Estimated by a model fitted to DFT

| Compound | Symmetry | System | Theory | Remark | Result |
|---|---|---|---|---|---|
| HfO2 | Pca21 | Fe on Hf's site next to a vacancy of Hf | estimated hybrid DFT (HSE06) | shallow levels aren't counted | (−/2−) CTL above the VBM 1.79 eV |
| 4H-SiC | P63mc | Mg on Si's site next to Se on C's site | ML-hybrid DFT (HSE06) | shallow levels aren't counted | (+/0) CTL above the VBM 0.36 eV |
| Si | - | hydrogen–lithium complex (Hᵢ–Liᵢ) | estimated hybrid DFT (HSE06) | shallow levels aren't counted | (2+/0) CTL above the VBM 0.09 eV |